Estimates, from a fitted model

Columns: ML-estimated lattice constant a [Å]; ML-estimated heat conductivity [W/(m K)]
V0.97O0.03 (P-421m): 5.566 20.3
hexagonal Pb0.83Bi0.17 (P63/mmc): 5.044 13.4
CuI2 (P-3m1): 4.687 1.55
rhombohedral NdFe3Al4O12 (R32): 7.99 5.6
cubic Co3Bi4Ba3 (I-43d): 8.23 1.13
hexagonal Ag3Al3Dy3GdO15 (P63/m): 6.86 2.92
tetragonal Y3P (P42/n): 10.12 1.95
SiBZr (Im-3m): 3.671 36.4
tetragonal Au9CeGe4 (I4/mcm): 8.27 11.2
Rh6CoBi2 (P-62m): 5.757 12.9
hexagonal Pt3Al2 (P63/mmc): 4.877 18.8
cubic TaGaGd2O7 (Fd-3m): 9.51 1.51
hexagonal Ce15.7W0.12Ta0.48Co67.8Cu15.9 (P6/mmm): 5.244 16.4
cubic PrSi12Os4 (Im-3): 7.93 8.0
cubic AuYI (F-43m): 5.461 10.4
hexagonal Sr2.95Ag0.05NiSb2O9 (P63/mmc): 5.446 2.44
tetragonal VCs2O3F (I4/mmm): 5.875 0.92
hexagonal Cu9Zn3Nd2N7 (P-6): 8.17 2.14
cubic C18H4Ba12Se (Im-3): 9.28 1.83
cubic Fe4TmP12 (Im-3): 7.69 7.7
Ti0.56W0.44B2 (P6/mmm): 3.039 68
rhombohedral MgAlPrO4 (R-3m): 3.995 3.98
hexagonal Cs2.97Na0.03Fe2F9 (P63/mmc): 6.61 1.52
tetragonal BiCoFe (P4/nmm): 4.582 11.0
ZrRh4Ga (P6/mmm): 5.376 12.9
tetragonal Se5O4F22 (I41/a): 7.83 1.20
trigonal SrP2Ir2 (P3221): 6.37 4.19
hexagonal Ba0.99Eu0.01Cr12O19 (P63/mmc): 5.560 6.4
cubic PbCuZr2O6 (Pm-3m): 4.739 2.62
YV2Si20 (Fd-3m): 11.99 5.8
hexagonal Pb3Sc7O15 (P63/mcm): 9.83 3.53
cubic NiZnLa4 (F-43m): 12.90 0.76